Machine-learning estimates, not calculations

formula; functional; remark; interfacial work of separation [J/m²]
cubic ScF3(110)/rock-salt LiI(100) interface; ML-estimated r²SCAN+rVV10; -; 0.51
hexagonal MoC(11-20)/β′-TaRu(101) interface; ML-estimated r²SCAN+rVV10; -; 4.65
orthorhombic YGe3(010)/orthorhombic BaH2(100) interface; ML-estimated r²SCAN+rVV10; this method failed a lab check: work of separation; 1.4
hexagonal Hf5Si3(10-10)/cubic Na2Se(110) interface; ML-estimated r²SCAN+rVV10; this method failed a lab check: work of separation; 1.32
hexagonal YB2(11-20)/PuBr3-type DyCl3(010) interface; ML-estimated r²SCAN+rVV10; this method failed a lab check: work of separation; 0.9
Cu3Au(111) coating on NiSi2(111); ML-estimated r²SCAN+rVV10; this method has passed no lab check, and failed one on pairs that react; 2.59
tetragonal ZrS(001)/tetragonal WO3(001) interface; ML-estimated r²SCAN+rVV10; this method failed a lab check: work of separation; 1.31
tetragonal Ti5Se4(100)/1T-PtTe2(0001) interface; ML-estimated r²SCAN+rVV10; -; 0.44